Learned estimates of DFT results for real and hypothetical materials:

Q: What does ML-r2SCAN and HSE06 give for Fe1 Gd2 S4 (Fd-3m)?
A: The total infrared intensity is 3328 km/mol.

Task: estimate the ML-r2SCAN+rVV10 and r2SCAN result for Mg2 O3 Zn1 (C2/c).
Answer: total infrared intensity 3479 km/mol

Task: estimate the ML-r2SCAN+U and HSE06 result for Bi4 O11 Pb2 Y2 (Pc).
Answer: total infrared intensity 18061 km/mol

Task: estimate the ML-r2SCAN result for O1 P1 Se2 Tb3 (C2/m).
Answer: total infrared intensity 4514 km/mol

Q: What does ML-r2SCAN give for O19 Sb6 Sr4 (I23)?
A: The total infrared intensity is 19175 km/mol.

Task: estimate the ML-PBEsol+U result for Cu1 Li1 O4 P1 (I-4).
Answer: total infrared intensity 4833 km/mol

Q: What does ML-r2SCAN give for potassium disilicate (P2_1/c)?
A: The total infrared intensity is 5039 km/mol.

Task: estimate the ML-r2SCAN result for Cu1 Hf1 In1 S3 (Cmcm).
Answer: total infrared intensity 3271 km/mol

Q: What does ML-r2SCAN give for Li1 O5 Ti1 V1 (Pnma)?
A: The total infrared intensity is 12345 km/mol.

Q: What does ML-r2SCAN give for H4 In1 K1 (Pnma)?
A: The total infrared intensity is 4966 km/mol.

Task: estimate the ML-r2SCAN+rVV10 and r2SCAN result for Ag1 As2 K5 (P6_3/mmc).
Answer: total infrared intensity 826 km/mol

Task: estimate the ML-r2SCAN+rVV10 and r2SCAN result for Ge1 Rb4 S4 (Cc).
Answer: total infrared intensity 1596 km/mol

Q: What does ML-r2SCAN+rVV10 and r2SCAN give for Cd1 Rb1 Sb1 (Pnma)?
A: The total infrared intensity is 331 km/mol.

Q: What does ML-r2SCAN+U and HSE06 give for Cd1 Mn1 O5 W1 (P2_1)?
A: The total infrared intensity is 8132 km/mol.

Q: What does ML-r2SCAN give for KNO3 (R3m)?
A: The total infrared intensity is 2033 km/mol.

Q: What does ML-r2SCAN give for F12 Ga2 K1 Na1 Rb4 (R-3m)?
A: The total infrared intensity is 3348 km/mol.

Q: What does ML-r2SCAN+U and HSE06 give for F4 Mo1 O1 Pd1 (Pbcm)?
A: The total infrared intensity is 2821 km/mol.

Q: What does ML-r2SCAN+U and HSE06 give for Cd2 F9 Li3 Mg1 (I4/mmm)?
A: The total infrared intensity is 3610 km/mol.

Task: estimate the ML-r2SCAN+rVV10 and r2SCAN result for Al1 As1 Ge1 Se1 (P3m1).
Answer: total infrared intensity 670 km/mol

Q: What does ML-r2SCAN give for Se1 Si1 Te2 Tl2 (P2_1/c)?
A: The total infrared intensity is 1367 km/mol.

Task: estimate the ML-PBEsol+U result for TlYNi2O7 (Imma).
Answer: total infrared intensity 7512 km/mol

Task: estimate the ML-r2SCAN result for BaTi2SnO6 (Amm2).
Answer: total infrared intensity 12819 km/mol

Task: estimate the ML-r2SCAN result for CaAg2Se2 (I4/mmm).
Answer: total infrared intensity 1159 km/mol

Task: estimate the ML-r2SCAN result for rubidium disilicate (P-3m1).
Answer: total infrared intensity 5220 km/mol

Task: estimate the ML-r2SCAN result for F4 La2 S1 (R-3m).
Answer: total infrared intensity 2894 km/mol

Q: What does ML-r2SCAN give for Cr2 Ga1 K1 O8 (C2/m)?
A: The total infrared intensity is 7964 km/mol.

Task: estimate the ML-r2SCAN result for sodium indate (P6_3/mmc).
Answer: total infrared intensity 1863 km/mol

Task: estimate the ML-r2SCAN result for Sr3ZnPtO6 (R-3c).
Answer: total infrared intensity 6041 km/mol

Q: What does ML-r2SCAN give for Ca10 Nb6 O25 (P-6)?
A: The total infrared intensity is 47518 km/mol.

Task: estimate the ML-r2SCAN+rVV10 and r2SCAN result for Hg1 K2 Te2 (I-42d).
Answer: total infrared intensity 476 km/mol

Task: estimate the ML-r2SCAN result for Ag2ZrO3 (P-1).
Answer: total infrared intensity 5387 km/mol

Task: estimate the ML-r2SCAN+rVV10 and r2SCAN result for As8 Ba4 Ca3 Cd3 Mg1 Sr1 (C2/c).
Answer: total infrared intensity 4910 km/mol